ML estimates for possibly hypothetical materials (not simulated directly)

SrxPb1−xSnO3 (x = 0.5)–BaxPb1−xSnO3 (x = 0.5) heterointerface on Ba0.5Sr0.5Hf0.75Ti0.25O3(001)
functional: an ML model of a dielectric-dependent hybrid + SOC
remark: this method failed a lab check
ΔE_v (Sr0.5Pb0.5SnO3 relative to Ba0.5Pb0.5SnO3): 0.4 eV

La0.5Bi0.5Al0.25Sc0.75O3–BaTixGe1−xO3 (x = 0.75) heterointerface on KNbO3(001)
functional: an ML model of a dielectric-dependent hybrid + SOC
remark: this method failed a lab check
ΔE_v (La0.5Bi0.5Al0.25Sc0.75O3 relative to BaTi0.75Ge0.25O3): 0.8 eV

PbSnO3–SrZrO3 heterointerface on AgTaO3(001)
functional: an ML model of a dielectric-dependent hybrid + SOC
remark: this method failed a lab check
ΔE_v (PbSnO3 relative to SrZrO3): 0.9 eV

KTaO3–LaScO3 heterointerface on SrTiO3(001)
functional: an ML model of a dielectric-dependent hybrid + SOC
remark: this method failed a lab check
ΔE_v (KTaO3 relative to LaScO3): -0.3 eV

LaAlO3–SrxCa1−xZrO3 (x = 0.5) heterointerface on LSAT(001)
functional: an ML model of a dielectric-dependent hybrid + SOC
remark: this method failed a lab check
ΔE_v (LaAlO3 relative to Sr0.5Ca0.5ZrO3): 0.4 eV

β-Al1.5In0.5O3/β-Al1.25In0.25Ga0.5O3 on β-Al1.25In0.5Ga0.25O3(001)
functional: an ML model of a dielectric-dependent hybrid + SOC
remark: this method failed a lab check
ΔE_v (β-Al1.5In0.5O3 relative to β-Al1.25In0.25Ga0.5O3): -0.1 eV

β-Al0.5In0.25Ga1.25O3–β-(AlxGa1−x)2O3 (x = 0.375) heterointerface on β-Al0.5Ga1.5O3(001)
functional: an ML model of a dielectric-dependent hybrid + SOC
remark: this method failed a lab check
ΔE_v (β-Al0.5In0.25Ga1.25O3 relative to β-Al0.75Ga1.25O3): 0.1 eV

β-(InxGa1−x)2O3 (x = 0.125)–β-AlInxGa1−xO3 (x = 0.5) heterointerface on β-Al0.5Ga1.5O3(001)
functional: an ML model of a dielectric-dependent hybrid + SOC
remark: this method failed a lab check
ΔE_v (β-In0.25Ga1.75O3 relative to β-AlIn0.5Ga0.5O3): 0.0 eV

YScO3–NaNbO3 heterointerface on PrScO3(001)
functional: an ML model of a dielectric-dependent hybrid + SOC
remark: this method failed a lab check
ΔE_v (YScO3 relative to NaNbO3): -0.2 eV

β-(AlxIn1−x)2O3 (x = 0.625)–β-Al0.25In0.25Ga1.5O3 heterointerface on β-Ga2O3(001)
functional: an ML model of a dielectric-dependent hybrid + SOC
remark: this method failed a lab check
ΔE_v (β-Al1.25In0.75O3 relative to β-Al0.25In0.25Ga1.5O3): -0.1 eV

BaxPb1−xTiO3 (x = 0.5)–KNbO3 heterointerface on LSAT(001)
functional: an ML model of a dielectric-dependent hybrid + SOC
remark: this method failed a lab check
ΔE_v (Ba0.5Pb0.5TiO3 relative to KNbO3): 1.2 eV

KNbxSb1−xO3 (x = 0.75)–KTaxNb1−xO3 (x = 0.5) heterointerface on CaHf0.5Sn0.5O3(001)
functional: an ML model of a dielectric-dependent hybrid + SOC
remark: this method failed a lab check
ΔE_v (KNb0.75Sb0.25O3 relative to KTa0.5Nb0.5O3): -0.1 eV

β-AlxIn1−xGaO3 (x = 0.5)–β-AlInxGa1−xO3 (x = 0.25) heterointerface on β-Al1.25Ga0.75O3(010)
functional: an ML model of a dielectric-dependent hybrid + SOC
remark: this method failed a lab check
ΔE_v (β-Al0.5In0.5GaO3 relative to β-AlIn0.25Ga0.75O3): 0.4 eV

β-AlxIn1−xGaO3 (x = 0.75)–β-Al1.25In0.5Ga0.25O3 heterointerface on β-Al0.25Ga1.75O3(010)
functional: an ML model of a dielectric-dependent hybrid + SOC
remark: this method failed a lab check
ΔE_v (β-Al0.75In0.25GaO3 relative to β-Al1.25In0.5Ga0.25O3): 0.2 eV

KTaxNb1−xO3 (x = 0.5)–Ca0.5Pb0.5Sn0.5Ti0.5O3 heterointerface on KNbO3(001)
functional: an ML model of a dielectric-dependent hybrid + SOC
remark: this method failed a lab check
ΔE_v (KTa0.5Nb0.5O3 relative to Ca0.5Pb0.5Sn0.5Ti0.5O3): -1.0 eV

β-(AlxGa1−x)2O3 (x = 0.375)–β-Al0.5In0.25Ga1.25O3 heterointerface on β-Al0.25Ga1.75O3(010)
functional: an ML model of a dielectric-dependent hybrid + SOC
remark: this method failed a lab check
ΔE_v (β-Al0.75Ga1.25O3 relative to β-Al0.5In0.25Ga1.25O3): -0.1 eV

LaScO3/LaIn0.5Lu0.5O3 on PrScO3(001)
functional: an ML model of a dielectric-dependent hybrid + SOC
remark: this method failed a lab check
ΔE_v (LaScO3 relative to LaIn0.5Lu0.5O3): -0.3 eV

BaZrO3–LaLuO3 heterointerface on SrSnO3(001)
functional: an ML model of a dielectric-dependent hybrid + SOC
remark: this method failed a lab check
ΔE_v (BaZrO3 relative to LaLuO3): -0.9 eV

KNbO3–Ba0.5Sr0.5Sn0.75Ge0.25O3 heterointerface on SrTiO3(001)
functional: an ML model of a dielectric-dependent hybrid + SOC
remark: this method failed a lab check
ΔE_v (KNbO3 relative to Ba0.5Sr0.5Sn0.75Ge0.25O3): 0.2 eV

PbTiO3–KxNa1−xTaO3 (x = 0.5) heterointerface on KNbO3(001)
functional: an ML model of a dielectric-dependent hybrid + SOC
remark: this method failed a lab check
ΔE_v (PbTiO3 relative to K0.5Na0.5TaO3): 1.2 eV

β-Al1.5In0.5O3/β-Al0.75In0.5Ga0.75O3 on β-Ga2O3(010)
functional: an ML model of a dielectric-dependent hybrid + SOC
remark: this method failed a lab check
ΔE_v (β-Al1.5In0.5O3 relative to β-Al0.75In0.5Ga0.75O3): -0.3 eV

β-AlGaO3–β-Al0.25In0.25Ga1.5O3 heterointerface on β-Al0.5In0.5GaO3(001)
functional: an ML model of a dielectric-dependent hybrid + SOC
remark: this method failed a lab check
ΔE_v (β-AlGaO3 relative to β-Al0.25In0.25Ga1.5O3): -0.1 eV

SrSnO3–Y0.5Bi0.5Sc0.75Lu0.25O3 heterointerface on KTa0.25Nb0.75O3(001)
functional: an ML model of a dielectric-dependent hybrid + SOC
remark: this method failed a lab check
ΔE_v (SrSnO3 relative to Y0.5Bi0.5Sc0.75Lu0.25O3): -1.8 eV

β-Al2O3/β-Al1.5In0.5O3 on β-In0.25Ga1.75O3(−201)
functional: an ML model of a dielectric-dependent hybrid + SOC
remark: this method failed a lab check
ΔE_v (β-Al2O3 relative to β-Al1.5In0.5O3): -0.2 eV

KNbO3–LaGaxIn1−xO3 (x = 0.5) heterointerface on K0.5Ag0.5NbO3(001)
functional: an ML model of a dielectric-dependent hybrid + SOC
remark: this method failed a lab check
ΔE_v (KNbO3 relative to LaGa0.5In0.5O3): 0.1 eV

BaHf0.75Ti0.25O3/BaSn0.75Ge0.25O3 on CaZrO3(001)
functional: an ML model of a dielectric-dependent hybrid + SOC
remark: this method failed a lab check
ΔE_v (BaHf0.75Ti0.25O3 relative to BaSn0.75Ge0.25O3): 0.1 eV

β-AlInxGa1−xO3 (x = 0.25)–β-Al1.25In0.25Ga0.5O3 heterointerface on β-In0.25Ga1.75O3(010)
functional: an ML model of a dielectric-dependent hybrid + SOC
remark: this method failed a lab check
ΔE_v (β-AlIn0.25Ga0.75O3 relative to β-Al1.25In0.25Ga0.5O3): 0.1 eV

β-(AlxGa1−x)2O3 (x = 0.125)–β-Al1.25In0.25Ga0.5O3 heterointerface on β-In0.25Ga1.75O3(010)
functional: an ML model of a dielectric-dependent hybrid + SOC
remark: this method failed a lab check
ΔE_v (β-Al0.25Ga1.75O3 relative to β-Al1.25In0.25Ga0.5O3): 0.2 eV

Ba0.5Pb0.5Zr0.25Hf0.75O3–BaxSr1−xTiO3 (x = 0.5) heterointerface on Ba0.5Pb0.5Zr0.5Ge0.5O3(001)
functional: an ML model of a dielectric-dependent hybrid + SOC
remark: this method failed a lab check
ΔE_v (Ba0.5Pb0.5Zr0.25Hf0.75O3 relative to Ba0.5Sr0.5TiO3): 0.1 eV

LaScO3/YGa0.25Lu0.75O3 on PbZr0.5Ti0.5O3(001)
functional: an ML model of a dielectric-dependent hybrid + SOC
remark: this method failed a lab check
ΔE_v (LaScO3 relative to YGa0.25Lu0.75O3): -0.3 eV

β-(AlxGa1−x)2O3 (x = 0.75)–β-AlGaO3 heterointerface on β-Al0.5In0.25Ga1.25O3(010)
functional: an ML model of a dielectric-dependent hybrid + SOC
remark: this method failed a lab check
ΔE_v (β-Al1.5Ga0.5O3 relative to β-AlGaO3): -0.1 eV

β-(AlxGa1−x)2O3 (x = 0.75)–β-AlxIn1−xGaO3 (x = 0.5) heterointerface on β-Al0.5Ga1.5O3(001)
functional: an ML model of a dielectric-dependent hybrid + SOC
remark: this method failed a lab check
ΔE_v (β-Al1.5Ga0.5O3 relative to β-Al0.5In0.5GaO3): -0.6 eV